Estimates from a network trained on simulations for real and hypothetical materials

[ML-r²SCAN] IrMo2S4 [C2/c, no. 15]: magnetic moment per atom = 0.000 μB/atom
[ML-r2SCAN+rVV10] ordered Hg0.25Cd0.75Te [Pmn21, no. 31]: maximum longitudinal phonon frequency at the Gamma point = 164 cm-1
[ML-r²SCAN] MnRhAl6 [P4/mmm, no. 123]: universal anisotropy factor AU = 1.03
[ML-r2SCAN shifted to the HSE06 gap] ordered KBa0.5Ca0.5H3 [P21/c, no. 14]: birefringence value (Δn) at λ = 589 nm = 0.0103
[ML-HSE] Y2(CN2)NCl [P31m]: estimated minimum direct energy gap = 4.04 eV
[ML-r²SCAN] Y2MgPd4Ga3 [P-4m2, no. 115]: imaginary part of the interband dielectric function at 0.75 eV = 53
[ML-r²SCAN] AlNiIr2B [P4/mmm, no. 123]: electrical resistivity times electron MFP = 46.8 ×10⁻¹⁶ Ω m²
[ML-r2SCAN + SOC] Li2Sc3TiAgSe8 [Pmn21]: spin-splitting parameter α of the valence band = 0.1004 eV Å
[ML-r²SCAN] Li2NpN2 [P-3m1, no. 164]: formation enthalpy with spin-orbit coupling = -1.14 eV/atom
[ML-r2SCAN+rVV10] C22H17N [C2, no. 5]: bulk modulus B = 9 GPa
[ML-r2SCAN+U] Ni3GeO5 [P-1, no. 2]: Js = 0.002 T
[ML-r2SCAN+rVV10] Ba7Tm9Si3PdAu [P1, no. 1]: DOS at the Fermi level = 0.631 per eV per atom